{"compound": "SrSe2", "space_group": "No. 40", "method": "ML-DFT (r2SCAN)", "formation energy [eV/atom]": -1.53}
{"compound": "CaMn2O4", "space_group": "No. 174", "method": "ML-r²SCAN+U", "formation energy [eV/atom]": -2.41}